ML estimates for possibly hypothetical materials (not calculations)

| Formula | Theory | Remark | Work of separation (WoS) [J m⁻²] |
|---|---|---|---|
| Co(0001)/berlinite-structured AlPO4(10−12) interface | ML-r²SCAN+rVV10 | this method failed a lab check | 0.79 |
| K(110)/rutile-structured OsO2(101) interface | ML-r²SCAN+rVV10 | this method failed a lab check | 1.55 |
| Nb(110)/Ca-terminated orthorhombic perovskite-structured CaZrO3(010) interface | ML-r²SCAN+rVV10 | this method failed a lab check | 1.47 |
| Sb(0001)/BaO-terminated cubic perovskite-structured BaSnO3(001) interface | ML-r²SCAN+rVV10 | this method failed a lab check | 0.35 |
| Sn(100)/La-terminated X1 oxyorthosilicate-structured La2SiO5(010) interface | ML-r²SCAN+rVV10 | this method failed a lab check | 0.60 |
| TiN(001)/orthorhombic perovskite-structured LaGaO3(100) interface | ML-r²SCAN+rVV10 | this method failed a lab check | 1.55 |
| CoAl(110)/rock salt-structured ScN(001) interface | ML-r²SCAN+rVV10 | this method failed a lab check | 1.58 |
| Fe(110)/ζ-Fe2N-structured V2C(111) interface | ML-r²SCAN+rVV10 | this method failed a lab check | 4.02 |